Property summary for EuHO2: ML-estimated band gap energy, 3.27 eV.